Neural-network predictions for known or invented materials:

intermetallic Ca₂₁Y₃Mg₇Ir₆ in P6₃/m was studied in ML-DFT (r2SCAN), where its bare plasma frequency ω_pl equals 1.8 eV.
Within ML-DFT (r2SCAN), intermetallic La₃Ni₃Al(010) in Cmcm is found to have a work function Φ of 2.2 eV.
Within an ML model of a learned potential, amorphous Al62Si38 oxynitride with 34% N is found to have a mass density of 2.9 g/cm^3.
MgPtWO6 in P312 was studied in ML-DFT (r2SCAN), where its r2SCAN-BTE orientationally averaged lattice thermal conductivity at 300 K in the isotopically pure limit equals 9 W/(m K).
Within ML-r2SCAN, quasi-harmonic to first order, Sc2MoO6 in P212121 is found to have a r2SCAN-calculated average linear thermal expansivity at T = 300 K of 8 ppm/°C.
Within ML-r2SCAN+D3, amorphous Ge24Sb40Ga8Te28 (remark: a learned potential made the glass) is found to have an energy of formation per atom of 0.0 eV/atom.
GeSb₂Te₄(0001) covered by HfH₂(101) was studied in ML-r2SCAN+rVV10 (remark: this method failed a lab check), where its work of separation equals 0.8 J/m^2.
Within ML-DFT (r2SCAN), YAgSn in P63mc is found to have a resistivity ρ at 300 K of 31 μΩ cm.
Within ML-r2SCAN+rVV10 with HSE06 band edges, interstitial H in RbAgSe4 in P212121 (remark: further charges may be stable) is found to have a (0/-) charge transition level above the VBM of 1.0 eV.
Within ML-r2SCAN+rVV10, a (201)-oriented surface of barium bismuth aluminum sulfide BaBiAlS₄ in P2₁/m is found to have a surface energy σ of 0.4 J/m^2.
Within ML-DFT (r2SCAN), CeMg3In13Ge12Ir4 in Im-3 is found to have a predicted E_g of 0.0 eV.
Within ML-DFT (r2SCAN), the magnesium copper nickel germanide Mg₃CuNi₂Ge₃ in P3 is found to have a bare plasma frequency ω_pl of 4.4 eV.
Within ML-DFT (r2SCAN), crystalline Ba3NbSc4 on amorphous ZrO2 (remark: a learned potential made the glass; this method failed a lab check) is found to have an effective work function of 3.5 eV.
AsO₃Sb(001) in P2₁ was studied in ML-r2SCAN+D4, where its E_vac − E_VBM equals 6.0 eV.
P4/nmm ZrS(001) on P6/mmm YB2(10-11) was studied in ML-r2SCAN+rVV10 (remark: this method failed a lab check), where its work of separation equals 1.3 J/m^2.
Within ML-r2SCAN+rVV10 with HSE06 band edges, Pd(001) on a rutile-structured MgF₂(101) substrate is found to have an n-type barrier height of 3.8 eV.
intermetallic Y₃Pt₂Cu(101) in Pnma was studied in ML-RPBE, where its RPBE E_ad(OOH) equals 1.4 eV.
Ag migration by the vacancy mechanism in AgScSe2 in I-42d (charge: 1, path: the easiest) was studied in ML-r2SCAN+rVV10 on a learned potential's paths, where its diffusion energy barrier equals 0.3 eV.
Within ML-r2SCAN and r2SCAN+rVV10, Ca₅GeTe₆ in C2/m is found to have an electronic contribution to the dielectric constant of 7.3.
CuLi₂PS₄ in I-4 was studied in ML-DFT (r2SCAN), where its ε_s equals 7.
Al₃CsF₁₅IrLi in P312 was studied in ML-DFT (r2SCAN), where its electronic contribution to the dielectric constant equals 2.1.
Within ML-HSE06+SOC, the junction between In₀.₆₈₇₅Ga₀.₃₁₂₅As and MgS₀.₅₆₂₅Se₀.₁₂₅Te₀.₃₁₂₅, coherently strained to (001)-oriented In₀.₆₈₇₅Ga₀.₃₁₂₅As (remark: this method failed a lab check) is found to have a valence band step from MgS₀.₅₆₂₅Se₀.₁₂₅Te₀.₃₁₂₅ to In₀.₆₈₇₅Ga₀.₃₁₂₅As of 1.1 eV.
Ba2Mg3O5 in Immm was studied in ML-DFT (r2SCAN), where its predicted E_g equals 3.0 eV.
Within ML-r2SCAN+rVV10, Y2SiO5 in C2/c is found to have a formation energy per atom of -3.7 eV/atom.
A (110)-oriented surface of thorium gallium arsenide Th₆Ga₂As in Fm-3m was studied in ML-DFT (r2SCAN), where its work function Φ equals 3.1 eV.
Within ML-DFT (r2SCAN), the cesium lanthanum manganese sulfide CsLaMnS₃ in Cmcm is found to have an electron band mass of 3 m0.
a-Si₀.₇₈Ca₀.₂₂OxNy (N/(N+O) = 0.61) was studied in ML-r2SCAN+rVV10 (remark: a learned potential made the glass), where its ΔE_form equals -1.9 eV/atom.
O₇PuRuS in P2₁/c was studied in ML-r2SCAN+rVV10, where its compression modulus equals 88 GPa.
Within ML-r2SCAN+rVV10 with HSE06 band edges, W(110) on an orthorhombic perovskite-structured LaInO₃(010) substrate is found to have an n-type barrier height of 1.1 eV.
Silicon on the gallium site (Si_Ga) in strontium gallium aluminum sulfide SrGaAlS₄ in P4/nbm (in the growth that favours it most) was studied in ML-r2SCAN with HSE06 band edges (remark: further charges may be stable), where its ΔH_f (E_F = E_VBM + E_g/2) equals -0.2 eV.
Within ML-GW (G₀W₀@r2SCAN), intermetallic BaCaTiBi₂ in Aem2 is found to have a predicted E_g of 0.4 eV.
Within ML-r2SCAN+rVV10, a-Ga₁₇Te₈₃ (remark: a learned potential made the glass) is found to have a Young's modulus E of 21 GPa.